Rough figures, taken from calculations and perturbed at random

Within approximate HSE06, a complex of Sr substituting for Hf and Sn occupying one Hf site at nearest-neighbour separation in monoclinic HfO2 (P21/c) (remark: the host may rearrange around Sn_Hf–Sr_Hf(0); the host may rearrange around Sr_Hf(0)) is found to have a binding energy of the pair in charge state 0 of 0.32 eV.